{"formula": "monoclinic Ca₅MnS₆", "sg": "C2/m, monoclinic", "xc": "ML-r2SCAN", "remark": "without LO-TO splitting", "top zone-centre optical mode [cm-1]": 291}
{"formula": "cubic Ni₇MnO₈", "sg": "Fm-3m, cubic", "xc": "ML-r2SCAN", "remark": "without LO-TO splitting", "top zone-centre optical mode [cm-1]": 557}
{"formula": "tetragonal SiSb₂P₂O₆F₈", "sg": "P-4, tetragonal", "xc": "ML-r2SCAN+rVV10", "remark": "without LO-TO splitting", "top zone-centre optical mode [cm-1]": 1191}
{"formula": "tetragonal samarium(III) phosphate (SmPO₄)", "sg": "I4₁/amd, tetragonal", "xc": "ML-r2SCAN", "remark": "without LO-TO splitting", "top zone-centre optical mode [cm-1]": 1064}
{"formula": "Mg2CrCaN4", "sg": "P2/m", "xc": "ML-r2SCAN", "remark": "without LO-TO splitting", "top zone-centre optical mode [cm-1]": 786}
{"formula": "trigonal K₃USn₂Te₃Se₃", "sg": "P3m1, trigonal", "xc": "ML-r2SCAN+rVV10", "remark": "without LO-TO splitting", "top zone-centre optical mode [cm-1]": 190}
{"formula": "AlW3O8", "sg": "P-1", "xc": "ML-r2SCAN+U", "remark": "without LO-TO splitting", "top zone-centre optical mode [cm-1]": 843}
{"formula": "tetragonal MgZnS₂", "sg": "I-42d, tetragonal", "xc": "ML-r2SCAN+rVV10", "remark": "without LO-TO splitting", "top zone-centre optical mode [cm-1]": 359}
{"formula": "La3PrCr4O18", "sg": "P3m1", "xc": "ML-r2SCAN", "remark": "without LO-TO splitting", "top zone-centre optical mode [cm-1]": 976}
{"formula": "TlVO3", "sg": "P21/c", "xc": "ML-r2SCANh", "remark": "without LO-TO splitting", "top zone-centre optical mode [cm-1]": 966}
{"formula": "rhombohedral Mg₂PH", "sg": "R-3m, rhombohedral", "xc": "ML-r2SCANh", "remark": "without LO-TO splitting", "top zone-centre optical mode [cm-1]": 896}
{"formula": "monoclinic NaTaN₂", "sg": "P2/c, monoclinic", "xc": "ML-r2SCAN", "remark": "without LO-TO splitting", "top zone-centre optical mode [cm-1]": 759}
{"formula": "triclinic SrCa₂ZnCO₆", "sg": "P-1, triclinic", "xc": "ML-HSE06", "remark": "without LO-TO splitting", "top zone-centre optical mode [cm-1]": 1292}
{"formula": "monoclinic CrTi₆SbO₁₆", "sg": "C2/m, monoclinic", "xc": "ML-r2SCAN", "remark": "without LO-TO splitting", "top zone-centre optical mode [cm-1]": 819}
{"formula": "cubic Tl₃Co(CO₂)₆", "sg": "Fm-3, cubic", "xc": "ML-r2SCAN+U", "remark": "without LO-TO splitting", "top zone-centre optical mode [cm-1]": 1695}
{"formula": "tetragonal BaYVGaCuO₇", "sg": "P4mm, tetragonal", "xc": "ML-r2SCAN+U", "remark": "without LO-TO splitting", "top zone-centre optical mode [cm-1]": 789}